Machine-learning estimates for real and hypothetical materials.

* HgCu2O2 (P41212): ML-r²SCAN+U bulk elastic modulus 65 GPa